Task: estimate the ML-r2SCAN+rVV10 with HSE06 band edges result for V(110) on GaN(11−20) (wurtzite structure).
Answer: Schottky barrier height for electrons 0.85 eV

Task: estimate the ML-r2SCAN+rVV10 with HSE06 band edges result for Ru(0001) on TiO2(101) (anatase structure).
Answer: Schottky barrier height for electrons 0.27 eV